Rough figures, taken from calculations and perturbed at random

{"formula": "diamond (C)", "case": "Al-vacancy pair (Al_C–V_C)", "xc": "approximate HSE06", "pairing energy for neutral pair from neutral constituents (energy released on pairing) [eV]": 7.33}
{"formula": "bixbyite In₂O₃", "sg": "Ia3̄", "case": "C-F pair (C_O–F_O)", "xc": "approximate HSE06", "pairing energy for (C_O–F_O)[+1] from C_O[+2] + F_O[+1] + 2 e⁻ (energy released on pairing) [eV]": 0.09}
{"formula": "monoclinic HfO₂", "case": "In-Si pair (In_Hf–Si_Hf)", "xc": "approximate HSE06", "pairing energy for (In_Hf–Si_Hf)[0] from In_Hf[−1] + Si_Hf[+1] (energy released on pairing) [eV]": 0.39}
{"formula": "InGaZnO₄", "sg": "P2/m", "case": "vacancy-H pair (V_In–Hᵢ), alloy in an ordered configuration", "xc": "approximate HSE06", "remark": "the host may rearrange around v_In–H_i(+1); the host may rearrange around v_In(0)", "pairing energy for (V_In–Hᵢ)[+1] from V_In[0] + Hᵢ[+1] (energy released on pairing) [eV]": 1.7}
{"formula": "wurtzite AlN", "sg": "P63mc", "case": "Zr on Al's site next to interstitial H", "xc": "approximate HSE06", "pairing energy for E_F = E_v + E_g/2 (energy released on pairing) [eV]": 0.12}
{"formula": "4H-SiC", "sg": "P6₃mc", "case": "vacancy-vacancy pair (V_C–V_C)", "xc": "approximate HSE06", "pairing energy for neutral pair from neutral constituents (energy released on pairing) [eV]": 1.97}
{"formula": "sapphire (Al₂O₃)", "case": "Mg-vacancy pair (Mg_Al–V_Al)", "xc": "approximate HSE06", "remark": "Mg_Al–v_Al(-4) may not be converged; Mg_Al–v_Al can rearrange into a lower defect; v_Al can rearrange into a lower defect", "pairing energy for (Mg_Al–V_Al)[−4] from Mg_Al[−1] + V_Al[−3] (energy released on pairing) [eV]": -0.92}
{"formula": "β-Ga₂O₃", "sg": "C2/m", "case": "Be-Ga pair (Be_Ga–Gaᵢ)", "xc": "approximate HSE06", "remark": "Be_Ga–Ga_i(+2) has rearranged away from the named sites", "pairing energy for neutral pair from neutral constituents (energy released on pairing) [eV]": 4.85}
{"formula": "c-BAs", "case": "Si-H pair (Si_B–Hᵢ)", "xc": "approximate HSE06", "pairing energy for E_F = E_v + E_g/2 (energy released on pairing) [eV]": 0.64}
{"formula": "Si-I", "case": "Au-O pair (Au_Si–Oᵢ)", "xc": "approximate HSE06", "pairing energy for (Au_Si–Oᵢ)[+1] from Au_Si[+1] + Oᵢ[0] (energy released on pairing) [eV]": 0.55}
{"formula": "hexagonal La₂O₃", "sg": "P3̄m1", "case": "F-vacancy pair (F_O–V_La)", "xc": "approximate HSE06", "remark": "F_O–v_La can rearrange into a lower defect", "pairing energy for (F_O–V_La)[−4] from F_O[−1] + V_La[−3] (energy released on pairing) [eV]": -0.09}
{"formula": "rhombohedral LaAlO₃", "sg": "R3̄c", "case": "F-vacancy pair (F_O–V_La)", "xc": "approximate HSE06", "pairing energy for (F_O–V_La)[−2] from F_O[+1] + V_La[−3] (energy released on pairing) [eV]": 1.1}
{"formula": "cubic GaAs", "case": "N-Se pair (N_As–Se_As)", "xc": "approximate HSE06", "pairing energy for neutral pair from neutral constituents (energy released on pairing) [eV]": -0.08}
{"formula": "monoclinic ZrO₂", "sg": "P2₁/c", "case": "Cl-H pair (Cl_O–Hᵢ)", "xc": "approximate HSE06", "pairing energy for (Cl_O–Hᵢ)[+2] from Cl_O[+1] + Hᵢ[+1] (energy released on pairing) [eV]": 0.33}
{"formula": "alpha-quartz SiO2", "sg": "P3221", "case": "C on O's site next to P on Si's site", "xc": "approximate HSE06", "remark": "the host may rearrange around C_O–P_Si(+3); C_O–P_Si(+3) may not be converged", "pairing energy for (C_O–P_Si)[+3] from C_O[+2] + P_Si[+1] (energy released on pairing) [eV]": -1.29}
{"formula": "HfZrO4", "sg": "Pc", "case": "Si on Hf's site next to Ta on Hf's site, an ordered alloy", "xc": "approximate HSE06", "pairing energy for (Si_Hf–Ta_Hf)[+1] from Si_Hf[0] + Ta_Hf[+1] (energy released on pairing) [eV]": 0.73}
{"formula": "wurtzite GaN", "case": "In-Zn pair (In_Ga–Zn_Ga)", "xc": "approximate HSE06", "pairing energy for (In_Ga–Zn_Ga)[−1] from In_Ga[0] + Zn_Ga[−1] (energy released on pairing) [eV]": 0.04}
{"formula": "sinoite (Si₂N₂O)", "case": "C-H pair (C_N–Hᵢ)", "xc": "approximate HSE06", "remark": "C_N–H_i(-2) is lower with its parts further apart", "pairing energy for n-type limit, E_F = E_c (energy released on pairing) [eV]": -0.63}
{"formula": "tetragonal SrTiO₃", "case": "Mg-Mg pair (Mg_Ti–Mg_Ti)", "xc": "approximate HSE06", "remark": "sensitive to the host's soft mode; the perfect host can distort, which the reference lacks; the host may rearrange around Mg_Ti–Mg_Ti(0); the host may rearrange around Mg_Ti(0)", "pairing energy for (Mg_Ti–Mg_Ti)[0] from Mg_Ti[0] + Mg_Ti[0] (energy released on pairing) [eV]": -0.23}
{"formula": "2H-MoS₂", "case": "Cl-Re pair (Cl_S–Re_Mo)", "xc": "approximate HSE06", "remark": "the donor level of Re_Mo is probably too deep", "pairing energy for E_F = E_v + E_g/2 (energy released on pairing) [eV]": -0.26}
{"formula": "B4 ZnO", "case": "Ag-Na pair (Ag_Zn–Na_Zn)", "xc": "approximate HSE06", "remark": "a level of Na_Zn may be missing", "pairing energy for neutral pair from neutral constituents (energy released on pairing) [eV]": 0.7}
{"formula": "β-Si₃N₄", "case": "Al-O pair (Al_Si–O_N)", "xc": "approximate HSE06", "remark": "the host may rearrange around Al_Si–O_N(-2); the host may rearrange around O_N(-3); some electrons of O_N(-3) may be the host's own", "pairing energy for n-type limit, E_F = E_c (energy released on pairing) [eV]": -1.2}